Machine-learning estimates, not calculations

Task: estimate the ML-r2SCAN+rVV10 result for tetragonal TiAl (101)/cubic PdGa (110).
Answer: work of separation 3.28 J m⁻²

Q: What does ML-r2SCAN+rVV10 give for hexagonal Ta5N6 (10-10)/cubic YNi2 (110)?
A: The work of separation is 3.83 J m⁻².